Estimated by a model fitted to DFT

surrogate r2SCAN+rVV10 run on F-43m BN(111)A on P63/mmc Na3As(0001) finished: work of separation = 1.2 J/m^2
surrogate r2SCAN+rVV10 run on Cs(100)/Rb2CaH4(001) junction (remark: this method failed a lab check: work of separation) finished: work of separation = 0.2 J/m^2
surrogate r2SCAN+rVV10 run on P42/mnm TaO2(100) on P42/m La2Pd2O5(110) (remark: this method failed a lab check: work of separation) finished: work of separation = 1.5 J/m^2
surrogate r2SCAN+rVV10 run on Ir2P(110)/Bi2Te2Se(0001) junction (remark: this method failed a lab check: work of separation) finished: work of separation = 1.1 J/m^2